# Neural-network predictions for real and hypothetical materials (not first-principles results)

Compound; Symmetry; Case; Method; Remark; Result
Sr2Zn2O2SeS; P3m1; Li on Zn's site, in the growth that favours it most; ML-r2SCAN with HSE06 band edges; further charges may be stable; formation energy with Fermi level in mid gap 0.23 eV
Ni(111)–1L PdS2 interface; -; -; ML-r2SCAN+rVV10 with HSE06 band edges; this method failed a lab check; electron barrier 0.78 eV
GeO5Sr3; P4/ncc, tetragonal; lithium substituting for strontium (Li_Sr); ML-hybrid DFT (HSE06); further charges may be stable; transition level above valence band (0/-1) 0.91 eV
Rb2NpPuS4; P2/m; -; ML-r2SCAN+rVV10; -; hole mass 1.05 m_e
SrxCa1−xTiO3 (x = 0.5)/BiScxIn1−xO3 (x = 0.75) heterostructure grown on NaNbO3(001); -; -; an ML model of a dielectric-dependent hybrid+SOC; this method failed a lab check; hole barrier from the first layer into the second -0.96 eV
Ag2HgS3SnTe; Cm, monoclinic; gallium at an interstitial site (Ga_i); an ML model of the study of a defect (r2SCAN+rVV10, against HSE06's band edges); further charges may be stable; defect's formation energy in mid-gap, under the growth that favours it 1.58 eV
Tb2Te3 (terbium(III) telluride); Fddd, orthorhombic; -; ML-r2SCAN and r2SCAN+rVV10; -; static permittivity 16.9
B3Ga5O12; Ia-3d, cubic; gallium-on-boron antisite defect (Ga_B), under the most favorable growth conditions for the defect; ML-r2SCAN with HSE06 band edges; further charges may be stable; formation energy with Fermi level in mid gap 1.17 eV
CaO8V2Zr; I-4m2, tetragonal; chromium substituting for zirconium (Cr_Zr); ML-hybrid DFT (HSE06); further charges may be stable; transition level above valence band (+1/0) 0.43 eV
amorphous ZrSiB (atomic ratio Zr:Si:B = 51:33:16); -; -; ML-DFT (r2SCAN); a learned potential made the glass; density 5.44 g/cm³
Al0.6875Ga0.3125As0.375P0.625/In0.1875Al0.0625Ga0.75As0.875Sb0.125 on In0.0625Al0.9375P(001); -; -; ML-HSE06+SOC; this method failed a lab check; hole barrier from the first layer into the second -1.08 eV
Ru(10-10)–1L GaSe interface; -; -; ML-r2SCAN+rVV10 with HSE06 band edges; this method failed a lab check; electron barrier 0.97 eV